Machine-learning estimates, not calculations

1. baddeleyite-type HfO2, complex of H at an interstitial site and Mn on the Hf site (H(i)–Mn(Hf)): ML-predicted HSE pair binding energy (energy released on pairing) for (Mn(Hf)-H(i)) (q = -1) from Mn(Hf) (q = -2) + H(i) (q = +1) 1.04 eV